Estimated by a model fitted to DFT

Calculations on the Sr_Si-Li_i pair in alpha-quartz SiO2 with ML-HSE06 (remark: shallow levels aren't counted) yield a 0/-1 thermodynamic level (from VBM) of 2.31 eV. Calculations on Re_int(+2) in GaP (zinc-blende) with surrogate r2SCAN yield a diffusion barrier of 1.2 eV. Calculations on a nearest-neighbor pair of interstitial C and La at a Si site in 4H-SiC [P63mc] with ML-HSE06 yield a binding energy (positive if they attract) (La_Si(+1) + C_i(+2) → La_Si–C_i(+3)) of 1.31 eV. With ML-HSE06, we obtain for the nearest-neighbour pair of Al on the In sublattice and Na on the Ga sublattice in crystalline InGaZnO4, with Ga and Zn ordered in rows a binding energy of the pair in charge state -2 of 0.2 eV. Calculations on Mo on the Hf site next to Sn on the Hf site in monoclinic HfO2 [P21/c] with estimated HSE06 yield a binding energy (positive if they attract) (Mo_Hf(+2) + Sn_Hf(0) → Mo_Hf–Sn_Hf(+2)) of 0.14 eV. With surrogate HSE06, we obtain for the Au_Si-H_Si complex in diamond cubic Si (remark: shallow levels aren't counted) a 0/-1 level, VBM-referenced of 0.5 eV. Calculations on a nearest-neighbor pair of an extra, interstitial Cr atom and Si in place of one C atom in diamond with ML-estimated HSE06 (remark: shallow levels aren't counted) yield a ε(+1/0) above the valence band maximum of 3.65 eV. Calculations on migration of interstitial tungsten in MoS2 [P63/mmc] (bulk 2H, charge +6) with surrogate r2SCAN yield a kinetic barrier to long-range diffusion of 1.66 eV. With ML-predicted HSE06, we obtain for a complex of F on the N site and In replacing a Si atom in Si2N2O [Cmc21] (remark: shallow levels aren't counted) a transition level above valence band (+1/-1) of 3.64 eV. Calculations on Ta substituting Ga and migrating via a Ga vacancy in the -1 charge state in Ga2O3 [C2/m] (β-phase) with estimated HSE06 yield a rate-limiting migration barrier of 2.78 eV. With ML-HSE06, we obtain for Ar on interstitial sites with charge 0 in Hf0.5Zr0.5O2 in hafnia's polar orthorhombic form, with Hf and Zr in alternate (001) planes a migration barrier of 1.53 eV. Calculations on Ca on Al's site next to interstitial Fe in wurtzite AlN with ML-HSE06 (remark: shallow levels aren't counted) yield a transition level below conduction band (+1/0) of 3.72 eV. With ML-predicted HSE06, we obtain for interstitial Ni and Si at a site normally held by O on neighbouring sites in m-ZrO2 an association energy for Si_O(+6) + Ni_i(+1) → Si_O–Ni_i(+7) of -0.75 eV. Calculations on a nearest-neighbor pair of Sr at a B site and a N atom occupying a B site in h-BN with ML-HSE06 (remark: shallow levels aren't counted) yield a +1/0 level, VBM-referenced of 1.76 eV. Calculations on interstitial Li and Sc substituting for Ce on neighbouring sites in ceria (CeO2) [Fm-3m] with ML-estimated HSE06 yield a binding energy with the Fermi level at mid-gap of 0.62 eV. With ML-HSE06, we obtain for the Ta-on-Ca substitution directly beside a single Y atom replacing Ca in fluorite CaF2 (remark: shallow levels aren't counted) an energy of the -1/-2 transition above the valence band top of 8.77 eV.